Surrogate-model predictions

* monoclinic HfO2 in P21/c, Zr on Hf's site next to interstitial Hf: surrogate HSE06 binding energy of the complex (energy released on pairing) for Zr_Hf× + Hf_i′ → (Zr_Hf-Hf_i)′ 0.54 eV
* diamond-cubic silicon, Zn_i migration, +1 charge state: ML-r2SCAN migration barrier 0.37 eV
* 4H-silicon carbide, F-Al pair (F_i–Al_C): ML-estimated HSE06 (remark: shallow levels aren't counted) trap depth Ec − Et (+1/+2) 2.38 eV
* beta-gallium oxide in #12, Mn-Be pair (Mn_Ga–Be_Ga): ML-predicted HSE06 binding energy of the complex (energy released on pairing) for Be_Ga′ + Mn_Ga× → (Be_Ga-Mn_Ga)′ 0.13 eV